crystal, space group, method, unscreened plasma frequency [eV]
orthorhombic Ta₅Rh, Cmmm, ML-r2SCAN, 5.02